Rough figures, taken from calculations and perturbed at random

compound; space group; case; functional; remark; result
HfO2; Pca21; N_O substitution paired with a Ti atom occupying a Hf site; approximate HSE06; -; energy of the -1/-2 transition below the conduction band bottom 1.39 eV
cuprite (Cu2O); -; H_i-H_i complex; approximate HSE06; -; binding energy of the neutral pair 1.03 eV
4H-SiC; P63mc; B_C substitutional defect and P substituting for C on neighbouring sites; approximate HSE06; -; neutral-state association energy 3.61 eV
hexagonal La2O3; -; N_O substitution next to Zr on the La site; approximate HSE06; -; energy lowering upon pairing, N_O(-1) + Zr_La(-1) → N_O–Zr_La(-2) 0.05 eV
alpha-Al2O3; R-3c; C occupying one Al site adjacent to substitutional Y on the Al site; approximate HSE06; -; binding energy (attraction positive) for C_Al(+1) + Y_Al(0) → C_Al–Y_Al(+1) 0.78 eV
wurtzite AlN; -; Zr substituting for Al next to substitutional O on the N site; approximate HSE06; -; binding energy associated with O_N(+1) + Zr_Al(0) → O_N–Zr_Al(+1) 0.24 eV
monoclinic ZrO2; P21/c; Al on Zr's site next to interstitial H; approximate HSE06; -; E_B (neutral) 4.74 eV
wurtzite GaN; -; complex of B at a Ga site and a F_i interstitial; approximate HSE06; B_Ga–F_i can rearrange into a lower defect; ε(0/-1) − E_V 1.77 eV
β-Ga2O3; -; substitutional Ti on the Ga sublattice next to a vacancy on the Ga site; approximate HSE06; -; ε(+1/0) − E_V 0.93 eV
bixbyite In2O3; -; substitutional Hf on the In sublattice next to Zr replacing an In atom; approximate HSE06; -; Fermi-level-dependent binding energy at the conduction band's bottom 0.06 eV
YOF; R-3m; W(i) with charge +6, rhombohedral; approximate r2SCAN; "r2SCAN's barrier changed by -1.82 eV from the smaller supercell to the larger, so it may not be converged in the cell's size; In r2SCAN another form that isn't compact lies up to 0.2 eV below the one that the barrier counts from; In r2SCAN the search met a form with two or more host atoms on other elements' sites, 4.0 eV under the path's top; The r2SCAN search in 96 sites also met a path whose top is at only about 1.3 eV; The lowest form's or the saddle's largest moves, in the smaller cell and then in HSE06, add up to over 0.8 Å, so HSE06's value is less sure"; diffusion barrier (within the (0 0 1) plane) 1.79 eV
ZnTe; -; Zr atom at an interstitial site in charge state +1, zinc-blende, unpaired electrons: 3; approximate r2SCAN; "The search reached its limit of time before it had tried every likely hop, so a lower path is likelier than usual; If the spin changes on the way, to 1 unpaired electrons, the barrier in r2SCAN could be as low as 1.38 eV"; rate-limiting migration barrier (in all three dimensions) 1.86 eV